Q: What does ML-HSE06 give for the Ca₂H₈C₁₁ (331) surface in Fm3̄m (from the bulk band edges)?
A: The ionization potential is 5.26 eV.

Q: What does ML-r²SCAN give for glassy Mo₀.₆Si₀.₃₆B₀.₀₄ (remark: a learned potential made the glass; the modulus is about 15% above a fully relaxed glass's)?
A: The Young's modulus is 207 GPa.